Q: What does an ML model of a learned potential give for amorphous Ge69Y31 oxynitride with 11% N?
A: The volumetric mass density is 4.27 g cm⁻³.